Q: What does ML-HSE06 with spin–orbit coupling give for the In0.625Al0.375As0.875Sb0.125/In0.6875Ga0.3125As0.4375Sb0.5625 interface (substrate: GaSb(001)) (remark: this method failed a lab check)?
A: The hole barrier from In0.625Al0.375As0.875Sb0.125 into In0.6875Ga0.3125As0.4375Sb0.5625 is -0.43 eV.

Q: What does ML-r2SCAN give for NdP3O9·3H2O(21-30) (P-6, no. 174) (from the bulk band edges) (remark: 4f levels left out)?
A: The valence band maximum below the vacuum level is 7.87 eV.

Q: What does ML-r2SCAN give for Ga6La(201) (P4/nbm, no. 125)?
A: The E_surf is 0.83 J m⁻².

Q: What does ML-r2SCAN+rVV10 give for melt-quenched amorphous As18Se82 (remark: a learned potential made the glass)?
A: The dens. is 4.29 g/cm^3.

Q: What does ML-r2SCAN give for the Fe impurity in Mo at T = 850 K?
A: The ΔG_seg at grain boundaries is -0.60 eV.

Q: What does ML-r2SCANh give for ferric antimonate (FeSbO4) (Cmmm, no. 65)?
A: The ε∞ is 4.68.

Task: estimate the ML-r2SCAN result for the V impurity in W at T = 800 K.
Answer: ΔG_seg at grain boundaries -0.16 eV

Task: estimate the ML-r2SCAN+rVV10 result for Nb(110) on top of Ba5Nb4O15(0001) (remark: this method failed a lab check).
Answer: work per unit area to separate the interface into two free surfaces 1.54 J m⁻²